Crystal, Symmetry, Theory, Unscreened intraband plasma energy [eV]
Sr5PdIr2, Pbam, ML-r²SCAN, 2.0
Ca6Sc8In4AgRh, I4/mmm, ML-r²SCAN, 1.7
MnFe2Co3, Cmmm, ML-r²SCAN, 5.3
Zr5BiPd4, P4/mmm, ML-r²SCAN, 4.2
La2Ga7Ge, P-4m2, ML-r²SCAN, 4.8
YCuSi2, Cmcm, ML-r²SCAN, 3.7
GdCoNi4, Cmmm, ML-r²SCAN, 4.2
RhPdAl2, P4/mmm, ML-r²SCAN, 6.2
Pd2NiSi, Amm2, ML-r²SCAN, 4.0
Ba3Mg3Ca2Ga, P-62m, ML-r²SCAN, 2.2
V4PtSb2, P4/mmm, ML-r²SCAN, 2.5
La3Cu4Ba4, Immm, ML-r²SCAN, 2.4
ScCuAl, Amm2, ML-r²SCAN, 3.1
Zr5Pt3O, P6_3/mcm, ML-r²SCAN, 2.9
La3Ir5Ge2, P4/mbm, ML-r²SCAN, 3.1
ScHfB4, P6/mmm, ML-r²SCAN, 5.6